These calculated values have been blurred a little, so none is exact

At the approximate HSE level, a pair made of a Ca dopant on a Zr site and interstitial H in m-ZrO2 shows an E(-/3-) - E_VBM of 4.27 eV.

At the approximate HSE level, a pair made of a C dopant on an O site and a Ga dopant on a Hf site in monoclinic ordered Hf0.5Zr0.5O2 (space group Pc) (ordered mixed crystal) (remark: the host may rearrange around C_O–Ga_Hf(+5); C_O–Ga_Hf(+5) may not be converged) shows an E(5+/3+) - E_VBM of 2.61 eV.